Predictions of a model fitted to DFT for known or invented materials (not simulated directly):

Formula & Symmetry & Theory & Remark & Result \\
\hline
Ir5GeBi & I4/mmm & ML-r2SCAN & - & estimated band gap 0.00 eV \\
cubic Cu(100)/orthorhombic NiSi(001) stack, fit 4 & - & ML-r2SCAN+rVV10 & this method failed a lab check & work of separation (WoS) 3.19 J m-2 \\